| Compound | Space group | Theory | Birefringence value (Δn) at λ = 589 nm |
|---|---|---|---|
| LiInZrBr<sub>6</sub> | P-31c, no. 163 | ML-r2SCAN+rVV10 shifted to the HSE06 gap | 0.036 |
| HfGeO4 | I-4m2 | ML-r2SCAN shifted to the HSE06 gap | 0.041 |
| RbMg<sub>2</sub>IO<sub>6</sub> | Pnnm, no. 58 | ML-r2SCAN shifted to the HSE06 gap | 0.026 |
| C<sub>6</sub>H<sub>4</sub>Te<sub>2</sub>Sn<sub>2</sub> | P2<sub>1</sub>/c, no. 14 | ML-r2SCAN+rVV10 shifted to the HSE06 gap | 0.70 |
| CaZn<sub>30</sub>NiO<sub>32</sub> | P4/mmm, no. 123 | ML-r2SCAN+U shifted to the HSE06 gap | 0.0023 |
| C11Cl11IO2 | P21 | ML-r2SCAN+rVV10 shifted to the HSE06 gap | 0.187 |
| Sr<sub>2</sub>CaSnO<sub>4</sub> | P2/m, no. 10 | ML-r2SCAN+rVV10 shifted to the HSE06 gap | 0.070 |
| Sr<sub>4</sub>PdGe<sub>2</sub>O<sub>7</sub> | P-1, no. 2 | ML-r2SCAN shifted to the HSE06 gap | 0.183 |
| ordered Na<sub>3</sub>InSb<sub>0.5</sub>P<sub>1.5</sub> | P2<sub>1</sub>/c, no. 14 | ML-r2SCAN shifted to the HSE06 gap | 0.55 |
| H10C10NO2F | P-1 | ML-r2SCAN+rVV10 shifted to the HSE06 gap | 0.48 |
| Rb<sub>4</sub>LiTlGa<sub>2</sub>F<sub>12</sub> | P-3m1, no. 164 | ML-r2SCAN shifted to the HSE06 gap | 0.0044 |
| Rb<sub>2</sub>(OH)Cl | P2<sub>1</sub>/m, no. 11 | ML-r2SCAN shifted to the HSE06 gap | 0.0076 |